Output of a DFT surrogate for real and hypothetical materials (not calculations)

1. ScCr3InO12 (space group #2): ML-r2SCAN+rVV10 hole mass 10 m_e
2. V4MoRu3 (space group #47): ML-r2SCAN estimated band gap 0.0 eV
3. a-Si0.91Al0.09O0.36N1.07: ML-r2SCAN+rVV10 (remark: a learned potential made the glass) formation energy -1.5 eV/atom
4. Mg4Ru2O9 (space group P-3c1), temperature: 300: ML-r2SCAN mean lattice thermal conductivity with one isotope of each element at 300 K by the Boltzmann equation in r2SCAN 10 W/(m K)
5. RbInO2(100) slab (space group #33): ML-r2SCAN ionization potential 4.1 eV
6. ML GeSe in contact with ZrSiTe: ML-r2SCAN+rVV10 with HSE06 band edges (remark: this method failed a lab check) electron barrier 1.6 eV
7. bilayer MnSb2F12: ML-r2SCAN+rVV10 (remark: this method failed a lab check) work of separation 0.28 J/m²
8. ScF (space group #166): ML-rev-vdW-DF2 energy of formation -2.6 eV per atom